Surrogate-model predictions

compound	space group	case	method	remark	result
θ-Al2O3	C2/m	N interstitial immediately neighbouring Hf occupying one Al site	ML-estimated HSE06	shallow levels aren't counted	transition level above valence band (-1/-2) 6.25 eV
bixbyite In2O3	-	1NN complex of the Ga_O substitutional defect with Ca at a site normally held by In	ML-HSE06	shallow levels aren't counted	transition level above valence band (+2/0) 2.4 eV